Surrogate-model predictions

Compound & Space group & Case & Method & Remark & Result \\
\hline
Hf0.5Zr0.5O2 in hafnia's polar orthorhombic form, with Hf and Zr in alternate (001) planes & - & Ca on Hf's site next to interstitial H & estimated HSE06 & - & charge-conserving binding energy for Ca_Hf(0) + H_i(+1) → Ca_Hf–H_i(+1) 0.32 eV \\
β-Ga2O3 & - & I-on-O substitution adjacent to the Na_i defect & surrogate HSE06 & shallow levels aren't counted & energy of the +4/+3 transition below the conduction band bottom 3.92 eV \\
α-Al2O3 & - & I_O-Mg_Al complex & ML-predicted HSE06 & shallow levels aren't counted & +1/0 level relative to the VBM 1.4 eV \\
polar orthorhombic HfO2 & - & single N interstitial adjacent to one Re atom in place of a host Hf atom & ML-predicted HSE06 & - & association energy for Re_Hf(0) + N_i(-1) → Re_Hf–N_i(-1) 0.48 eV \\
wurtzite GaN & - & complex of O in place of one N atom and W in place of one Ga atom & ML-estimated HSE06 & shallow levels aren't counted & transition level below conduction band (+1/0) 0.24 eV \\
zinc-blende GaAs & F-43m & Ga substituting for As next to an extra, interstitial C atom & ML-predicted HSE06 & shallow levels aren't counted & transition level for +1/0 relative to the VBM 0.13 eV \\
MgO & Fm-3m & first-neighbour pair formed by the H_i defect and a single Sc atom replacing Mg & ML-HSE06 & - & binding energy of the complex formed via Sc_Mg(+1) + H_i(+1) → Sc_Mg–H_i(+2) -0.45 eV \\
sphalerite ZnSe & - & La_Zn-N_i complex & ML-predicted HSE06 & - & binding energy of the 0 complex 0.78 eV \\
α-quartz SiO2 & - & nearest-neighbor pair of an oxygen interstitial and substitutional nitrogen on the oxygen sublattice & surrogate HSE06 & - & binding energy of the neutral pair 2.02 eV \\
rutile SnO2 & - & Cr_i defect in the first coordination shell of Sr at a site normally held by Sn & ML-predicted HSE06 & shallow levels aren't counted & transition level above valence band (+2/+1) 0.36 eV \\
AlN & P63mc & Ba_Al–V_Al pair carrying total charge -4, wurtzite & ML-estimated r2SCAN & - & activation energy for migration 3.04 eV \\
bulk hexagonal BN & - & Cl_N-V_N pair in the +3 charge state & ML-predicted r2SCAN & - & migration barrier 5.32 eV \\
4H-SiC & - & F replacing a Si atom paired with substitutional O on the C sublattice & surrogate HSE06 & shallow levels aren't counted & E(-1/-2) − E_VBM 3.07 eV \\
zinc-blende SiGe & F-43m & extra, interstitial carbon atom beside a Sc_Ge substitution, an ordered alloy & ML-HSE06 & - & energy gain upon Sc_Ge(-1) + C_i(+1) + h⁺ → Sc_Ge–C_i(+1) 1.08 eV \\
anatase TiO2 & - & interstitially diffusing Cl carrying total charge +3 & surrogate r2SCAN & - & hopping barrier for long-range diffusion 1.44 eV \\
HfSiO4 & I41/amd & diffusing P interstitials in the +1 charge state, zircon-type & ML-estimated r2SCAN & - & migration barrier 1.22 eV \\